Within ML-DFT (r2SCAN), Ba2Sb2O7 (space group Cmcm) is found to have a mean electron effective mass of 0.34 electron masses. TmSc3FeSbSe3O15 (space group P2_12_12_1) was studied in ML-DFT (r2SCAN), where its mean electron effective mass equals 24.9 electron masses. K3Pb2NpS6 (space group C2/m) was studied in ML-r2SCAN+rVV10, where its mean electron effective mass equals 10.9 electron masses. Within ML-r2SCAN+rVV10, Hf3Sc4Al3C6N19 (space group P-1) is found to have a mean electron effective mass of 1.78 electron masses. Li2KFeF6 (space group I4/m) was studied in ML-r2SCAN+U, where its mean electron effective mass equals 48 electron masses. KNaZnSiSe4 (space group P1) was studied in ML-r2SCAN+rVV10, where its mean electron effective mass equals 0.37 electron masses. MgRh2O4 (space group P2_1) was studied in ML-DFT (r2SCAN), where its mean electron effective mass equals 1.57 electron masses. Within ML-DFT (r2SCAN), Be3Cd3In4As4Se18 (space group P4/nbm) is found to have a mean electron effective mass of 0.52 electron masses. Within ML-r2SCAN+rVV10, KNb2Tl2AsS11 (space group P-1) is found to have a mean electron effective mass of 2.9 electron masses. CdIn2GeN4 (space group I-42m) was studied in ML-DFT (r2SCAN), where its mean electron effective mass equals 0.092 electron masses. CaZn3S4 (space group P6_3/mmc) was studied in ML-DFT (r2SCAN), where its mean electron effective mass equals 0.28 electron masses. RbAg2NpCl8 (space group I-4m2) was studied in ML-DFT (r2SCAN), where its mean electron effective mass equals 7.4 electron masses. C8H12HgN2O8S2 (space group P2_1/c) was studied in ML-r2SCAN+rVV10, where its mean electron effective mass equals 3.1 electron masses. Ac3Al2VO9 (space group Cm) was studied in ML-r2SCAN+U, where its mean electron effective mass equals 5.5 electron masses. Within ML-DFT (r2SCAN), MgBeAl4Si2N8 (space group P1) is found to have a mean electron effective mass of 0.39 electron masses. Within ML-r2SCAN+rVV10, Mg2HfSn2Se8 (space group P2_12_12_1) is found to have a mean electron effective mass of 0.50 electron masses. NaSr3O3F (space group I-43m) was studied in ML-DFT (r2SCAN), where its mean electron effective mass equals 0.45 electron masses. Within ML-r2SCAN+rVV10, RbBiSe2S (space group P-1) is found to have a mean electron effective mass of 0.51 electron masses. Sc2SrSbO6 (space group R3) was studied in ML-r2SCAN+U, where its mean electron effective mass equals 3.0 electron masses. Hg2Mn2SeF6 (space group Fd-3m) was studied in ML-r2SCAN+U, where its mean electron effective mass equals 0.37 electron masses. Within ML-r2SCAN+rVV10, C4H6N6O (space group Cc) is found to have a mean electron effective mass of 8.1 electron masses. Within ML-r2SCAN+U, FeHf(SeO4)3 (space group Cc) is found to have a mean electron effective mass of 2.40 electron masses. K2GaTe4Pb2Br (space group P3m1) was studied in ML-r2SCAN+rVV10, where its mean electron effective mass equals 0.252 electron masses. Within ML-r2SCAN+rVV10, Rb2AlScSe4 (space group P2/m) is found to have a mean electron effective mass of 0.60 electron masses. Within ML-r2SCAN+rVV10, In7Co2SbO15 (space group Pna21) is found to have a mean electron effective mass of 0.251 electron masses. Within ML-r2SCAN+rVV10, Ga7P3Se6 (space group P2_1/c) is found to have a mean electron effective mass of 0.232 electron masses. Within ML-r2SCAN+rVV10, K2Pb2Se5 (space group C2/c) is found to have a mean electron effective mass of 0.40 electron masses. KBa2Nb2MoPbO11 (space group P-4) was studied in ML-DFT (r2SCAN), where its mean electron effective mass equals 0.65 electron masses. Within ML-r2SCAN+rVV10, C36H20N10O10Si2 (space group P-1) is found to have a mean electron effective mass of 7.1 electron masses. Rb4InSn2Bi (space group P2_1/m) was studied in ML-r2SCAN+rVV10, where its mean electron effective mass equals 0.45 electron masses. BiLaO3 (space group C2/c) was studied in ML-DFT (r2SCAN), where its mean electron effective mass equals 0.94 electron masses. Within ML-r2SCAN+rVV10, C10H7FN4 (space group P-1) is found to have a mean electron effective mass of 6.2 electron masses.